# Values estimated by a neural network for materials that may not exist (not simulated directly)

Calculations on Al0.8125Ga0.1875As0.125P0.875/In0.0625Al0.3125Ga0.625As on GaAs0.5P0.5(110) with ML-HSE06 with spin–orbit coupling (remark: this method failed a lab check) yield a conduction band offset ΔE_c (positive if lower in Al0.8125Ga0.1875As0.125P0.875) of 0.28 eV.

Calculations on amorphous 61.1WO3-33.7ZrO2-5.3B2O3 (mol%) with ML-r2SCAN with HSE06's shift (remark: a learned potential made the glass; this method failed a lab check) yield an estimated E_g (Tauc) of 4.21 eV.

With ML-DFT (r2SCAN), we obtain for Gd2O4N(1 0 2) [Immm, no. 71] a surface energy σ of 0.65 J m⁻².

With ML-r2SCAN+D3, we obtain for amorphous Ge18Sb10S72 (remark: a learned potential made the glass) a formation energy of -0.18 eV/atom.